crystal & space group & theory & plasma energy [eV] \\
\hline
Au1 Mg3 Ti1 & Pm-3m & ML-DFT-r2SCAN & 3.0 \\
Au12 Cu1 Pt1 Rh2 Sr4 & P4mm & ML-DFT-r2SCAN & 3.6 \\
Ba5Ag4In & R-3m & ML-DFT-r2SCAN & 3.2 \\
Ba2 Bi1 Ga7 Pt7 Rh1 & P2_1/c & ML-DFT-r2SCAN & 3.3 \\
Mn1 Pd72 Si23 & P1 & ML-DFT-r2SCAN & 2.5 \\
In2 Mg4 N1 & I4_1/amd & ML-DFT-r2SCAN & 3.9 \\
Nb2TeSe2 & P21/m & ML-DFT-r2SCAN & 1.7 \\
Ga1 Mn3 Ta2 & Cc & ML-DFT-r2SCAN & 1.8 \\